1. melt-quenched amorphous (Hf0.75Te0.17Zr0.08)O2: ML-r²SCAN with HSE06's shift (remark: a learned potential made the glass; this method failed a lab check) predicted Tauc optical gap 4.34 eV
2. Sb3Tl/a-Al2O3: ML-DFT-r2SCAN (remark: a learned potential made the glass; this method failed a lab check) effective work function (EWF) 4.21 eV